Machine-learning estimates, not calculations

When Pm-3m LaPd3(100) on P63/mmc Ti(0001) is calculated with ML-r²SCAN+rVV10, the work per unit area to separate the interface into two free surfaces is 4.6 J m-2.
We ran ML-r²SCAN+rVV10 on Pm-3m Sc3InN(110) on P63/mmc NiAs(10-10) and found that its work per unit area to separate the interface into two free surfaces is 2.8 J m-2.
We ran ML-r²SCAN+rVV10 on a Pm-3m LuPd(110)/P-6m2 WC(10-10) junction and found that its work per unit area to separate the interface into two free surfaces is 3.6 J m-2.
When a Pm-3m MgAg(100)/Im-3m Fe(110) junction is calculated with ML-r²SCAN+rVV10, the work per unit area to separate the interface into two free surfaces is 2.8 J m-2.